Estimates, from a fitted model

For each compound: ML-estimated minimum direct gap [electron-volts]; ML-estimated Debye temperature [K]; ML-estimated thermal conductivity k [W/m·K]; ML-estimated thermal expansion coefficient α [10⁻⁶/K]
Cs2Cd0.3Hg5.7S7 is 1.6 147 0.468 17.2
Ag2SiS3 (Cmc2_1) is 2.9 222 0.271 9.4
Cd3Fe2O6 (Pnnm) is 2.1 375 4.86 9.5
Ho3O4 is 5.5 377 8.0 8.4
Fe2.68Cr0.15O4 is 1.9 572 8.5 9.9
K2TlBiI2Br4 is 2.6 117 0.258 30.5